Properties predicted by machine learning for possibly hypothetical materials (not simulated directly).

[ML-r²SCAN+rVV10 with HSE06 band edges] trigonal GeO2(01-11)/4H SiC(10-10) heterojunction: valence band offset ΔEv (positive if lower in the substrate) = -2.62 eV
[ML-r²SCAN+rVV10 with HSE06 band edges] orthorhombic Au2O3(110)/cubic KTaO3(110) heterojunction, lattice match 2: valence band offset ΔEv (positive if lower in the substrate) = 0.67 eV
[ML-r²SCAN+rVV10 with HSE06 band edges] monoclinic Bi2Se3O10(100)/monoclinic Y2SiO5(10-1) heterojunction: valence band offset ΔEv (positive if lower in the substrate) = -0.38 eV
[ML-r²SCAN+rVV10 with HSE06 band edges] cubic ZnSe(110)/cubic Mg2Si(111) heterojunction: valence band offset ΔEv (positive if lower in the substrate) = -1.34 eV
[ML-r²SCAN+rVV10 with HSE06 band edges] monoclinic Ag2ZnSiS4(010)/orthorhombic Sb2S3(100) heterojunction: valence band offset ΔEv (positive if lower in the substrate) = -0.26 eV
[ML-r²SCAN+rVV10 with HSE06 band edges] tetragonal AgAlS2(101)/rhombohedral Ba2BiSbO6(10-14) heterojunction: valence band offset ΔEv (positive if lower in the substrate) = 0.25 eV
[ML-r²SCAN+rVV10 with HSE06 band edges] orthorhombic AlInN2(100) [wurtzite (11-20)]/trigonal BaMg2P2(10-11) heterojunction: valence band offset ΔEv (positive if lower in the substrate) = -0.70 eV
[ML-r²SCAN+rVV10 with HSE06 band edges] monoclinic Cu2SiSe3(010)/cubic BaTe(100) heterojunction: valence band offset ΔEv (positive if lower in the substrate) = 0.20 eV
[ML-r²SCAN+rVV10 with HSE06 band edges] P63mc InN(10-10) on P213 RuGe(100): valence band offset ΔEv (positive if lower in the substrate) = -1.10 eV
[ML-r²SCAN+rVV10 with HSE06 band edges] orthorhombic YScO3(100)/tetragonal Cu2HgSiTe4(103) heterojunction: valence band offset ΔEv (positive if lower in the substrate) = -2.80 eV
[ML-r²SCAN+rVV10 with HSE06 band edges] trigonal La2O3(01-11)/tetragonal YPO4(100) heterojunction: valence band offset ΔEv (positive if lower in the substrate) = 1.56 eV
[ML-r²SCAN+rVV10 with HSE06 band edges] I4/mmm SnF4(001) on P4mm PbTiO3(100): valence band offset ΔEv (positive if lower in the substrate) = -5.19 eV
[ML-r²SCAN+rVV10 with HSE06 band edges] orthorhombic LiC(011)/cubic Si(100) heterojunction, lattice match 2: valence band offset ΔEv (positive if lower in the substrate) = -3.05 eV
[ML-r²SCAN+rVV10 with HSE06 band edges] monoclinic ZnV2O6(001)/tetragonal CuGaSe2(101) heterojunction: valence band offset ΔEv (positive if lower in the substrate) = -2.41 eV
[ML-r²SCAN+rVV10 with HSE06 band edges] cubic NaCl(100)/cubic BN(110) heterojunction: valence band offset ΔEv (positive if lower in the substrate) = 0.06 eV
[ML-r²SCAN+rVV10 with HSE06 band edges] Pnna BiTaO4(010) on F-43m InP(110): valence band offset ΔEv (positive if lower in the substrate) = -1.87 eV
[ML-r²SCAN+rVV10 with HSE06 band edges] trigonal ZrS2(0001)/rhombohedral SnSb2Te4(0001) heterojunction: valence band offset ΔEv (positive if lower in the substrate) = -1.52 eV
[ML-r²SCAN+rVV10 with HSE06 band edges] orthorhombic SrZrO3(001)/monoclinic ScTaO4(010) heterojunction: valence band offset ΔEv (positive if lower in the substrate) = 0.27 eV
[ML-r²SCAN+rVV10 with HSE06 band edges] rhombohedral KLuS2(0001)/tetragonal CdGeAs2(101) heterojunction: valence band offset ΔEv (positive if lower in the substrate) = 0.19 eV
[ML-r²SCAN+rVV10 with HSE06 band edges] rhombohedral LaAlO3(11-20)/cubic PbS(100) heterojunction: valence band offset ΔEv (positive if lower in the substrate) = -2.80 eV
[ML-r²SCAN+rVV10 with HSE06 band edges] rhombohedral LaAlO3(01-12)/tetragonal CuInSe2(110) heterojunction, lattice match 3: valence band offset ΔEv (positive if lower in the substrate) = -2.08 eV
[ML-r²SCAN+rVV10 with HSE06 band edges] tetragonal Ba2CaWO6(001)/tetragonal CuGaSe2(110) heterojunction: valence band offset ΔEv (positive if lower in the substrate) = -2.31 eV
[ML-r²SCAN+rVV10 with HSE06 band edges] I-42d AgGaS2(101) on P-3m1 La2O2S(01-11): valence band offset ΔEv (positive if lower in the substrate) = 0.51 eV
[ML-r²SCAN+rVV10 with HSE06 band edges] cubic Cu3TaS4(100)/hexagonal InN(10-10) heterojunction: valence band offset ΔEv (positive if lower in the substrate) = -0.24 eV
[ML-r²SCAN+rVV10 with HSE06 band edges] cubic Sc2O3(110)/tetragonal Ga2Te5(100) heterojunction: valence band offset ΔEv (positive if lower in the substrate) = -1.21 eV
[ML-r²SCAN+rVV10 with HSE06 band edges] P2/c MgWO4(11-1) on Pa-3 RuTe2(110): valence band offset ΔEv (positive if lower in the substrate) = -2.97 eV
[ML-r²SCAN+rVV10 with HSE06 band edges] orthorhombic Ca2SiO4(100)/SiC(110) (F-43m) heterojunction: valence band offset ΔEv (positive if lower in the substrate) = -1.96 eV
[ML-r²SCAN+rVV10 with HSE06 band edges] cubic CdTe(100)/cubic AlP(110) heterojunction: valence band offset ΔEv (positive if lower in the substrate) = 0.68 eV
[ML-r²SCAN+rVV10 with HSE06 band edges] monoclinic Cu2SiS3(010)/tetragonal CuInSe2(101) heterojunction: valence band offset ΔEv (positive if lower in the substrate) = -0.18 eV
[ML-r²SCAN+rVV10 with HSE06 band edges] cubic LiZnN(110)/cubic BaSe(100) heterojunction: valence band offset ΔEv (positive if lower in the substrate) = 0.97 eV
[ML-r²SCAN+rVV10 with HSE06 band edges] cubic ZnGa2O4(111)/tetragonal BiOF(001) heterojunction: valence band offset ΔEv (positive if lower in the substrate) = 1.08 eV
[ML-r²SCAN+rVV10 with HSE06 band edges] tetragonal WO3(001)/tetragonal Zr3GeO8(001) heterojunction: valence band offset ΔEv (positive if lower in the substrate) = -0.51 eV